Machine-learning estimates, not calculations

{"compound": "film of face-centered cubic Pt(111) on hexagonal ZnS(0001)A [4H polytype]", "method": "ML-predicted r²SCAN+rVV10", "remark": "this method failed a lab check: work of separation", "work of separation [J/m²]": 2.2}
{"compound": "film of orthorhombic Pd7Se4(010) on cubic Laves phase LuIr2(100)", "method": "ML-predicted r²SCAN+rVV10", "work of separation [J/m²]": 3.16}
{"compound": "film of orthorhombic Nb2B3(010) on trigonal Pr2O2S(0001)", "method": "ML-predicted r²SCAN+rVV10", "remark": "this method failed a lab check: work of separation", "work of separation [J/m²]": 2.06}
{"compound": "I4/m Hf5Te4(110) on F-43m GaP(110)", "method": "ML-predicted r²SCAN+rVV10", "remark": "this method failed a lab check: work of separation", "work of separation [J/m²]": 0.83}
{"compound": "Ia-3 La2O3(110) on Fd-3m ZnAl2O4(110)", "method": "ML-predicted r²SCAN+rVV10", "work of separation [J/m²]": 1.72}
{"compound": "film of hexagonal LaZn5(0001) on β-Li3Sb(111)", "method": "ML-predicted r²SCAN+rVV10", "remark": "this method failed a lab check: work of separation", "work of separation [J/m²]": 1.24}
{"compound": "film of trigonal PtSe2(0001) on trigonal La2O2Se(01-11)", "method": "ML-predicted r²SCAN+rVV10", "remark": "this method failed a lab check: work of separation", "work of separation [J/m²]": 0.43}
{"compound": "film of tetragonal V8N(100) on tetragonal CuAu(101)", "method": "ML-predicted r²SCAN+rVV10", "work of separation [J/m²]": 4.27}
{"compound": "film of tetragonal CuGaS2(110) on cubic PbSe(100)", "method": "ML-predicted r²SCAN+rVV10", "work of separation [J/m²]": 0.49}
{"compound": "film of rhombohedral MoB2(10-14) on cubic LaB6(111)", "method": "ML-predicted r²SCAN+rVV10", "work of separation [J/m²]": 2.32}
{"compound": "Fm-3m Ir(111) on Im-3m Mo(110)", "method": "ML-predicted r²SCAN+rVV10", "work of separation [J/m²]": 6.12}
{"compound": "Fm-3m Co(110) on P63/mmc Ti2GaC(10-10)", "method": "ML-predicted r²SCAN+rVV10", "work of separation [J/m²]": 2.47}
{"compound": "AgMg(110) bonded to ZrO2(110) (polar orthorhombic hafnia structure)", "method": "ML-predicted r²SCAN+rVV10", "remark": "this method failed a lab check: a work of adhesion's change between two substrates", "work of separation [J/m²]": 1.28}
{"compound": "film of cubic YH2(111) on α-Ti3SiC2(0001)", "method": "ML-predicted r²SCAN+rVV10", "work of separation [J/m²]": 2.34}
{"compound": "film of orthorhombic AlInN2(010) [wurtzite (10-10)] on trigonal Tm2O2S(0001)", "method": "ML-predicted r²SCAN+rVV10", "work of separation [J/m²]": 1.49}
{"compound": "film of fcc Cu(100) on t-HfO2(100)", "method": "ML-predicted r²SCAN+rVV10", "remark": "this method failed a lab check: work of separation", "work of separation [J/m²]": 1.15}